formula	space group	case	method	remark	result
monoclinic Sc₂Al₃SiGe₂Pt₃	Cm	-	ML-LDA	-	modulus of elasticity in shear 59 GPa
ScB2 on O-terminated diamond(001)	-	-	ML-r2SCAN	-	interfacial energy γ -4.85 J m⁻²
TiS/AlGaN₂(0001̄) interface	-	-	ML-r2SCAN	-	interfacial energy γ -0.17 J m⁻²
orthorhombic BiHg₂NaSe₄	Pmn2₁	-	ML-r2SCAN	-	ε∞ 8.3
Lu2HgS4	Pnma	neutral S vacancy, S-rich	ML-r²SCAN+rVV10	-	formation energy 2.11 eV
orthorhombic GaBi₂SbO₇	Imma	-	ML-r2SCAN	-	me* 0.63 m₀
SrMg2Sn2Mo2Rh12	P1	-	ML-r2SCAN	-	free-carrier plasma frequency 2.44 eV
monoclinic In₃CuPt	P2/m	-	ML-r2SCAN	-	B0 94 GPa
TiSnVSb3	Cmcm	-	ML-r2SCAN	-	predicted E_gap 0.00 eV
monoclinic TlSbP₂Se₇	C2	-	ML-r²SCAN+rVV10	-	hole effective mass 1.26 m₀
amorphous Si73Mg27 oxide	-	-	ML-HSE06	a learned potential made the glass	predicted bandgap energy with band tails included 5.57 eV
K₂Te(110) on ZnSnAs₂(110)	-	-	ML-r²SCAN+rVV10 with HSE06 band edges	-	Ev(K₂Te) - Ev(ZnSnAs₂) -1.17 eV